{"formula": "yttrium oxyselenide (Y₂O₂Se)", "sg": "P3̄m1", "case": "O–Se exchange defect, charge: 0", "xc": "ML-DFT-r2SCAN", "site-exchange energy for two neighboring atoms [eV]": 3.83}